# Predictions of a model fitted to DFT for possibly hypothetical materials (not calculations)

ML-HSE06 run on C12H18N2O2 (C2/c, no. 15) finished: predicted band gap = 5.07 eV
ML-r²SCAN with HSE06 band edges run on AgGaS5Zn3 (P1, no. 1), Sr atom occupying an Ag lattice site (Sr_Ag), in the growth that favours it most (remark: further charges may be stable) finished: defect formation enthalpy with the Fermi energy at midgap = 1.54 eV
ML-r2SCAN run on Cu4Pt3Sc6TiY6 (2 0 -1) (C2/m, no. 12) finished: DFT-r2SCAN adsorption energy of atomic hydrogen = -1.09 eV
ML-HSE06 with spin–orbit coupling run on junction between HgxZn1−xS (x = 0.5625) and Si0.53125Ge0.40625Sn0.0625 on Ge(110) (remark: this method failed a lab check) finished: barrier height for electrons going from the first layer to the second layer = 0.67 eV
ML-r²SCAN+rVV10 run on (ZrO2)0.561(Ta2O5)0.273(La2O3)0.165 glass (remark: a learned potential made the glass) finished: Young modulus = 105 GPa
ML-r2SCAN run on AuPd2Zn6 (P-62m, no. 189) finished: intraband plasma frequency = 6.98 eV
ML-r²SCAN+rVV10 run on Ag (001) on top of W5Si3 (101) (remark: this method failed a lab check) finished: W_sep = 2.50 J m⁻²
an ML model of the study of adsorption in HSE06+D4 (starting from r²SCAN's structures) run on PaSi2 (0001) (P-3m1, no. 164) finished: HSE06+D4 adsorption energy of nitrogen = -0.76 eV